{"formula": "Sr2AuGa", "sg": "Amm2, #38", "xc": "ML-r2SCAN", "rms Fermi velocity [×10⁵ m/s]": 4.54}
{"formula": "Ca2NiRuSe6", "sg": "I4/m, #87", "xc": "ML-r²SCAN+U", "rms Fermi velocity [×10⁵ m/s]": 2.89}
{"formula": "Pd2PtSn", "sg": "P4/mmm, #123", "xc": "ML-r2SCAN", "rms Fermi velocity [×10⁵ m/s]": 3.95}
{"formula": "MoCrB2", "sg": "I4_1md, #109", "xc": "ML-r2SCAN", "rms Fermi velocity [×10⁵ m/s]": 2.35}
{"formula": "V7ZnFe12Ni45Ru3", "sg": "Amm2, #38", "xc": "ML-r2SCAN", "rms Fermi velocity [×10⁵ m/s]": 1.91}
{"formula": "YSc2Ni4Re4", "sg": "P3m1, #156", "xc": "ML-r2SCAN", "rms Fermi velocity [×10⁵ m/s]": 2.36}
{"formula": "TeNbS2", "sg": "P6_3/mmc, #194", "xc": "ML-r2SCAN", "rms Fermi velocity [×10⁵ m/s]": 7.13}
{"formula": "Co5Pt", "sg": "Cmmm", "xc": "ML-r2SCAN", "rms Fermi velocity [×10⁵ m/s]": 5.09}